Estimates, from a fitted model

For each compound: ML-estimated optical dielectric constant; ML-estimated volume per atom [Å³ per atom]
AuBrO = 7.2 20.8
Ge0.9824S0.1Te0.9 = 35.1 26.7
Hg0.97Cd0.03Cr2S4 = 8.2 19.08
Cs0.04Rb0.96F = 1.95 23.0
Sm2CdO4 = 4.13 15.46
Al0.64C0.091In0.039Ga0.23N = 4.32 11.04
PO3 = 2.38 13.70
Cs3La3ZnBi2S10 = 5.6 29.4
Ca0.8Fe0.2S = 5.1 22.2
Be0.9Cd0.1Se = 5.6 17.98
TlAlS2 = 6.0 24.1
ZnHg2F6 = 2.64 13.64
Ba2AsBiSe5 = 9.8 30.2
HfCoO3 = 4.34 11.16
Sr3Hf2TiO9 (No. 164) = 4.36 13.05
MnNb2Pb3O9 = 6.0 13.66
Rb2B5O13 = 2.29 13.62
In0.4Al0.6N = 4.86 12.16
cesium selenide (Cs2Se) = 3.83 44.1
Tl2Hg2.55Zn0.45S4 = 7.3 25.2
Br2O7 = 3.27 15.34
Ca0.5Zn0.5O = 3.74 12.37
Na4CdP1.96Sb0.04 = 5.6 26.8
Zn0.1Hg0.9Te = 12.9 33.0